{"compound": "rhombohedral Ba4PbBi2SnO12", "space_group": "R-3", "method": "ML-r²SCAN", "cohesive energy with SOC [eV atom⁻¹]": 4.5}
{"compound": "SrPd2 (111) on top of Nb2Se (100)", "method": "ML-r2SCAN+rVV10", "junction contact potential [eV]": -1.1}